Sr3RhAlO6 (space group P21/c) was studied in ML-r²SCAN, where its phonon contribution to the Helmholtz free energy (T = 200 K) equals 49.6 meV/atom.
SrLu5O7F3 (space group Immm) was studied in ML-r²SCAN, where its phonon contribution to the Helmholtz free energy (T = 200 K) equals 38.9 meV/atom.
SrGe2O4 (space group P-1) was studied in ML-r²SCAN, where its phonon contribution to the Helmholtz free energy (T = 200 K) equals 49.8 meV/atom.
Within ML-r2SCAN+rVV10, NaTbTe2 (space group R-3m) is found to have a phonon contribution to the Helmholtz free energy (T = 200 K) of -17.3 meV/atom.
Ca4La2AlGaSe8 (space group Cmm2) was studied in ML-r2SCAN+rVV10, where its phonon contribution to the Helmholtz free energy (T = 200 K) equals -1.8 meV/atom.
NaEuCl4 (space group P-1) was studied in ML-r2SCAN+rVV10, where its phonon contribution to the Helmholtz free energy (T = 200 K) equals -0.8 meV/atom.
Within ML-r²SCAN, BaLuSe5 (space group P21/c) is found to have a phonon contribution to the Helmholtz free energy (T = 200 K) of -12.5 meV/atom.
CaIn2N2 (space group R-3m) was studied in ML-r2SCAN+rVV10, where its phonon contribution to the Helmholtz free energy (T = 200 K) equals 36.9 meV/atom.
Within ML-r²SCAN, La2O(CN2)2 (space group C2/c) is found to have a phonon contribution to the Helmholtz free energy (T = 200 K) of 82.3 meV/atom.
Ac8Nd4Mn3Cr9O36 (space group P4/mnc) was studied in ML-r2SCAN+U, where its phonon contribution to the Helmholtz free energy (T = 200 K) equals 49.2 meV/atom.
Within ML-r²SCAN, Ba24Bi15SbO64 (space group R3m) is found to have a phonon contribution to the Helmholtz free energy (T = 200 K) of 29.9 meV/atom.
Within ML-r2SCAN+U, CuVF6 (space group R-3) is found to have a phonon contribution to the Helmholtz free energy (T = 200 K) of 41.9 meV/atom.
Fr3KGa4H16 (space group P21) was studied in ML-r²SCAN, where its phonon contribution to the Helmholtz free energy (T = 200 K) equals 108.1 meV/atom.
Within ML-r²SCAN, W5S2O3 (space group P4/mmm) is found to have a phonon contribution to the Helmholtz free energy (T = 200 K) of 38.3 meV/atom.
Within ML-r²SCAN, Rb2PtS2 (space group Immm) is found to have a phonon contribution to the Helmholtz free energy (T = 200 K) of -2.8 meV/atom.
NbV2Ge5Mo3 (space group P-3m1) was studied in ML-r²SCAN, where its phonon contribution to the Helmholtz free energy (T = 200 K) equals 18.4 meV/atom.